Estimated by a model fitted to DFT

surrogate HSE06 gives a C–Co defect pair (C_Ga–Coᵢ) in beta-Ga₂O₃ (space group C2/m, no. 12) a complex binding energy (n-type limit, E_F = E_c, > 0 is attractive) of 1.31 eV. ML-estimated HSE06 gives Re on Al's site next to Sc on Al's site in wurtzite AlN (space group P63mc) a complex binding energy (Re_Al′ + Sc_Al× → (Re_Al–Sc_Al)′, > 0 is attractive) of 0.34 eV. ML-HSE06 predicts that Al on Ga's site next to interstitial Cl in wurtzite GaN (space group P63mc) has a complex binding energy (neutral pair from neutral constituents, > 0 is attractive) of 0.29 eV. ML-HSE06 gives a C–Zn defect pair (C_O–Zn_Zr) in ordered Hf₀.₅Zr₀.₅O₂ (space group Pc, no. 7) (an ordered alloy) a complex binding energy (C_O•••• + Zn_Zr′′ → (C_O–Zn_Zr)••, > 0 is attractive) of 3.46 eV. ML-predicted HSE06 predicts that a Hf–W defect pair (Hf_Zr–W_Zr) in m-ZrO₂ has a complex binding energy (Hf_Zr× + W_Zr•• → (Hf_Zr–W_Zr)••, > 0 is attractive) of 0.05 eV. ML-estimated HSE06 gives an I–Si defect pair (I_N–Si_N) in beta-Si₃N₄ a complex binding energy (p-type limit, E_F = E_v, > 0 is attractive) of -0.94 eV. ML-predicted HSE06 predicts that a Ga–Se defect pair (Ga_Mo–Se_S) in 2H-MoS₂ has a complex binding energy (Ga_Mo× + Se_S× → (Ga_Mo–Se_S)×, > 0 is attractive) of 0.11 eV. ML-predicted HSE06 gives a Cr–Mn defect pair (Crᵢ–Mnᵢ) in diamond cubic Si (space group Fd3̄m, no. 227) a complex binding energy (E_F = E_v + E_g/2, > 0 is attractive) of 0.55 eV. estimated HSE06 gives a Ge–Te defect pair (Ge_Si–Te_C) in 4H-SiC a complex binding energy (Ge_Si× + Te_C•• → (Ge_Si–Te_C)••, > 0 is attractive) of -0.08 eV. surrogate HSE06 gives a Mg–Mg defect pair (Mg_Ga–Mg_Ga) in zincblende GaAs (space group F4̄3m, no. 216) a complex binding energy (Mg_Ga′ + Mg_Ga′ → (Mg_Ga–Mg_Ga)′′, > 0 is attractive) of -0.32 eV. ML-HSE06 gives a Ge–Be defect pair (Ge_Si–Beᵢ) in low quartz (SiO₂) a complex binding energy (E_F = E_v + E_g/2, > 0 is attractive) of 0.1 eV. surrogate HSE06 gives an Ag–Cr defect pair (Ag_Hf–Crᵢ) in monoclinic HfO₂ (space group P2₁/c, no. 14) a complex binding energy (Ag_Hf′′′ + Crᵢ′ → (Ag_Hf–Crᵢ)′′′′, > 0 is attractive) of 0 eV. ML-HSE06 predicts that Sn on Al's site next to interstitial Be in α-Al2O3 (space group R-3c) has a complex binding energy (Sn_Al′ + Beᵢ× → (Sn_Al–Beᵢ)′, > 0 is attractive) of 1.06 eV. surrogate HSE06 predicts that As on O's site next to C on O's site in α-SnO (space group P4/nmm) has a complex binding energy (As_O′ + C_O•••• + 2 h⁺ → (As_O–C_O)•••••, > 0 is attractive) of 1.93 eV.